Estimates, from a fitted model

# ML-estimated high-frequency dielectric constant; ML-estimated energy gap [eV]; ML-estimated total thermal conductivity [W m⁻¹ K⁻¹]; ML-estimated Debye temperature [K]
SbO(VO4) | 3.9 2.65 6.8 404
CsZnF₃ | 2.2 7.74 2.01 272
Ba₂Mg₂Au₁₂O₂₂ | 6.1 1.96 4.64 265
La₂Cd₂Te₂O₃ | 6.9 2.20 1.97 223
ScMnFe₂F₁₀ | 2.2 3.69 2.11 394
MgCo₂S₄ | 9 1.01 4.85 392
Y₀.₀₅Ce₀.₉₅O₂ | 5.5 3.21 9.6 456
Ca3Al2As4 | 8 1.59 2.58 317
Li₆MnSe₄ | 4.5 2.99 3.01 309
SnC | 9 1.62 161 465
Ag₂TiF₆ [No. 162] | 2.7 3.62 0.81 194
Pr₄NdYIr₄O₁₇ | 6.7 0.48 1.90 375
In0.51Ga0.49N | 5.8 1.81 41.3 482
MgTa₂Pb₅S₂O₁₇ | 4.4 3.75 1.02 275
Al₀.₂₈Zn₀.₀₃₂Sr₀.₀₀₈Ga₀.₆₈N | 4.7 3.87 20.2 664
K₂MgMnF₆ | 2.0 7.17 3.30 474